Surrogate-model predictions for possibly hypothetical materials.

When Be2SeS (P4mm) is calculated with ML-r2SCAN+rVV10 shifted to the HSE06 gap, the ideal solar conversion efficiency of a 0.5 micron thick PV cell without phonon-assisted absorption is 0.0 %.
We ran ML-r2SCAN shifted to the HSE06 gap on Nb2Ru2SbP (Pm) and found that its ideal solar conversion efficiency of a 0.5 micron thick PV cell without phonon-assisted absorption is 11.9 %.
We ran ML-r2SCAN shifted to the HSE06 gap on RbSc5S8 (C2/m) and found that its ideal solar conversion efficiency of a 0.5 micron thick PV cell without phonon-assisted absorption is 4.6 %.
We ran ML-r2SCAN shifted to the HSE06 gap on Sr4YTaC2O12 (No. 12) and found that its ideal solar conversion efficiency of a 0.5 micron thick PV cell without phonon-assisted absorption is 0.0 %.
We ran ML-r2SCAN shifted to the HSE06 gap on Ca5Pd3F22 (No. 18) and found that its ideal solar conversion efficiency of a 0.5 micron thick PV cell without phonon-assisted absorption is 0.1 %.
We ran ML-r2SCAN shifted to the HSE06 gap+SOC on Y3Ag4BiTe4Se3S (No. 2) and found that its ideal solar conversion efficiency of a 0.5 micron thick PV cell without phonon-assisted absorption is 24.9 %.
We ran ML-r2SCAN shifted to the HSE06 gap on RaCaGe (No. 129) and found that its ideal solar conversion efficiency of a 0.5 micron thick PV cell without phonon-assisted absorption is 18.4 %.
We ran ML-r2SCAN+rVV10 shifted to the HSE06 gap on C17H11Cl3N2O3 (No. 2) and found that its ideal solar conversion efficiency of a 0.5 micron thick PV cell without phonon-assisted absorption is 2.2 %.
We ran ML-r2SCAN shifted to the HSE06 gap on In3Bi6I2ClO12 (No. 123) and found that its ideal solar conversion efficiency of a 0.5 micron thick PV cell without phonon-assisted absorption is 6.8 %.
When Rb9U3Pb12Se8O18 (No. 1) is calculated with ML-r2SCAN+rVV10 shifted to the HSE06 gap, the ideal solar conversion efficiency of a 0.5 micron thick PV cell without phonon-assisted absorption is 14.3 %.
When LaIrSbO6 (P312) is calculated with ML-r2SCAN shifted to the HSE06 gap, the ideal solar conversion efficiency of a 0.5 micron thick PV cell without phonon-assisted absorption is 23.0 %.
We ran ML-r2SCAN shifted to the HSE06 gap on Au3Ga5TiO14 (No. 150) and found that its ideal solar conversion efficiency of a 0.5 micron thick PV cell without phonon-assisted absorption is 0.8 %.
We ran ML-r2SCAN+rVV10 shifted to the HSE06 gap on Sr4Te3S (No. 13) and found that its ideal solar conversion efficiency of a 0.5 micron thick PV cell without phonon-assisted absorption is 3.6 %.
We ran ML-r2SCAN shifted to the HSE06 gap on Cs3PaPu2N6 (C2/m) and found that its ideal solar conversion efficiency of a 0.5 micron thick PV cell without phonon-assisted absorption is 28.0 %.
We ran ML-r2SCAN+rVV10 shifted to the HSE06 gap on LiK2OBr (P4/mmm) and found that its ideal solar conversion efficiency of a 0.5 micron thick PV cell without phonon-assisted absorption is 6.2 %.
We ran ML-r2SCAN+rVV10 shifted to the HSE06 gap on K2La2PuS6 (No. 12) and found that its ideal solar conversion efficiency of a 0.5 micron thick PV cell without phonon-assisted absorption is 13.2 %.
We ran ML-r2SCAN shifted to the HSE06 gap on Tl3Pb2CuF9 (No. 166) and found that its ideal solar conversion efficiency of a 0.5 micron thick PV cell without phonon-assisted absorption is 9.7 %.
When Y3BiO6 (No. 36) is calculated with ML-r2SCAN+rVV10 shifted to the HSE06 gap, the ideal solar conversion efficiency of a 0.5 micron thick PV cell without phonon-assisted absorption is 4.2 %.
We ran ML-r2SCAN+rVV10 shifted to the HSE06 gap on PbFCl-type SrIF and found that its ideal solar conversion efficiency of a 0.5 micron thick PV cell without phonon-assisted absorption is 0.0 %.
When Li6La2SiSeS7 (No. 148) is calculated with ML-r2SCAN shifted to the HSE06 gap, the ideal solar conversion efficiency of a 0.5 micron thick PV cell without phonon-assisted absorption is 0.7 %.
When Sr2PbGeS6 (No. 148) is calculated with ML-r2SCAN shifted to the HSE06 gap+SOC, the ideal solar conversion efficiency of a 0.5 micron thick PV cell without phonon-assisted absorption is 16.9 %.
When Cs2Rb4Cr6O21 (No. 8) is calculated with ML-r2SCAN shifted to the HSE06 gap, the ideal solar conversion efficiency of a 0.5 micron thick PV cell without phonon-assisted absorption is 0.2 %.
We ran ML-r2SCAN shifted to the HSE06 gap on Na2CrCl8 (P-1) and found that its ideal solar conversion efficiency of a 0.5 micron thick PV cell without phonon-assisted absorption is 28.0 %.
We ran ML-r2SCAN shifted to the HSE06 gap on MgY2O4 (No. 227) and found that its ideal solar conversion efficiency of a 0.5 micron thick PV cell without phonon-assisted absorption is 0.0 %.
When IrSbS4 (P1) is calculated with ML-r2SCAN+rVV10 shifted to the HSE06 gap, the ideal solar conversion efficiency of a 0.5 micron thick PV cell without phonon-assisted absorption is 21.6 %.
When Al2GeO5 (No. 44) is calculated with ML-r2SCAN+rVV10 shifted to the HSE06 gap, the ideal solar conversion efficiency of a 0.5 micron thick PV cell without phonon-assisted absorption is 0.0 %.
When TlLa(MoO4)2 (No. 12) is calculated with ML-r2SCAN shifted to the HSE06 gap, the ideal solar conversion efficiency of a 0.5 micron thick PV cell without phonon-assisted absorption is 0.0 %.
When Rb2Se (No. 225) is calculated with ML-r2SCAN+rVV10 shifted to the HSE06 gap, the ideal solar conversion efficiency of a 0.5 micron thick PV cell without phonon-assisted absorption is 3.2 %.
When Li2MnSnCl6 (No. 146) is calculated with ML-r2SCAN+U shifted to the HSE06 gap, the ideal solar conversion efficiency of a 0.5 micron thick PV cell without phonon-assisted absorption is 0.0 %.
When ThCd3Te2As2Cl4 (P-1) is calculated with ML-r2SCAN+rVV10 shifted to the HSE06 gap, the ideal solar conversion efficiency of a 0.5 micron thick PV cell without phonon-assisted absorption is 20.8 %.
When K2Hg3Cl8 (No. 12) is calculated with ML-r2SCAN+rVV10 shifted to the HSE06 gap, the ideal solar conversion efficiency of a 0.5 micron thick PV cell without phonon-assisted absorption is 0.0 %.
We ran ML-r2SCAN shifted to the HSE06 gap on MoAl2O6 (No. 72) and found that its ideal solar conversion efficiency of a 0.5 micron thick PV cell without phonon-assisted absorption is 0.1 %.